Estimates for ideal, clean interfaces

Ce(001) on Sc-ended ScB2(0001) (aluminium diboride structure) / ML-estimated r2SCAN+rVV10 (remark: this method has passed no lab check, and failed one on pairs that react) / interfacial work of separation: 2.06 J m⁻²